ML-r²SCAN+rVV10 with HSE06 band edges predicts that cubic boron phosphide (110)/cubic strontium sulfide (100) has a valence band offset of the film with respect to the substrate of 0.36 eV.
ML-DFT (r2SCAN) gives the (130) surface of zirconium tantalum germanide Zr5TaGe4 (space group P4/m) a WF of 3.90 eV.
ML-hybrid DFT (HSE06) gives sulfur on the phosphorus site (S_P) in calcium copper phosphide CaCuP (space group P6_3/mmc) (remark: further charges may be stable) a transition level ε(1+/0) measured from the VBM of 0.40 eV.
ML-r²SCAN+rVV10 with HSE06 band edges predicts that tetragonal diiron boride (211) deposited on rhombohedral bismuth selenide (0001) (remark: this method failed a lab check) has an n-SBH of -0.67 eV.
an ML model of the study of adsorption in HSE06 (starting from r²SCAN's structures) gives the (112) surface of cerium nickel antimonide CeNi2Sb2 (space group P4/nmm) an Ead of O using HSE06 of -0.86 eV.
ML-hybrid DFT (HSE06) gives the (10-11) surface of rubidium dysprosium niobium oxide Rb3DyNb2O8 (space group P-3m1) (from the bulk band edges) (remark: 4f levels left out) an IP of 6.08 eV.
ML-r²SCAN with HSE06 band edges predicts that lanthanum on the sulfur site (La_S) in AsBNa2O16S2Se2 (space group I-4) (in the growth that favours it most) (remark: further charges may be stable) has a formation energy for EF in the middle of the band gap of 3.92 eV.
ML-r²SCAN+U+rVV10 gives a (110)-oriented Ba2F6OSi surface (space group C2/m) an IP of 6.62 eV.
ML-DFT (r2SCAN) predicts that the (0001) surface of Ca2Au3Fe (space group R-3m) has a surface energy of 0.94 J m⁻².
ML-r²SCAN with HSE06 band edges gives Fe2CuGe2/AlGaN2(000-1) (remark: this method failed a lab check) an n-SBH of 1.91 eV.
ML-r²SCAN+rVV10 with HSE06 band edges predicts that fcc copper(111) deposited on orthorhombic K2PtS2(011), fit 2 (remark: this method failed a lab check) has an n-SBH of 0.78 eV.
ML-DFT (r2SCAN) gives a-Co87B9N4 (remark: a learned potential made the glass) a volumetric mass density of 8.55 g/cm3.
ML-DFT (r2SCAN) gives Pt3Pb/SiGe(110) an interfacial energy of -1.89 J m⁻².
ML-r²SCAN+U predicts that Ca2MnSbO6 (space group P-6) (at 300 K) has a lattice contribution to thermal conductivity in the isotopically pure limit of 4.1 W/m-K.
ML-DFT (r2SCAN) gives Nb2Ni2Zn intermetallic (space group P4/mbm) a Drude plasma energy ħΩ_p of 3.25 eV.
ML-r²SCANh gives Ba6CaO24PdSn8 (space group P3m1) an estimated bandgap energy of 2.21 eV.
ML-DFT (r2SCAN) gives InSi3 on amorphous HfO2 with 4.5 O/nm² between them (remark: a learned potential made the glass; this method failed a lab check) a Φm,eff of 3.91 eV.
ML-DFT (PBEsol) predicts that BNi3Si (space group C2/m) has a bulk modulus B of 226 GPa.
ML-DFT (r2SCAN) gives amorphous Sb25Si12S63 (remark: a learned potential made the glass) a static relative permittivity εr of 12.2.
ML-r²SCAN+U predicts that Cu2Na4O8SnTi (space group Pm) has a CBM effective mass of 2.75 m₀.
ML-HSE06 + SOC gives In0.5Ga0.5As/CdSe0.9375Te0.0625 on Al0.6875Ga0.3125Sb(001) (remark: this method failed a lab check) a valence band offset of the first layer with respect to the second layer of 0.83 eV.
ML-DFT (r2SCAN) gives Ba2PtCu3 intermetallic (space group P6_222) a formation energy per atom of -0.24 eV per atom.
ML-r²SCAN+rVV10 gives amorphous 58P2O5·26Al2O3·16Ga2O3 (remark: a learned potential made the glass) a volumetric mass density of 2.73 g/cm3.
ML-DFT (r2SCAN) predicts that a neutral oxygen-site vacancy (V_O) in CdDy7O46Sb7Sr17 (space group P-3m1) (O-rich) has a defect formation enthalpy ΔHf of 4.04 eV.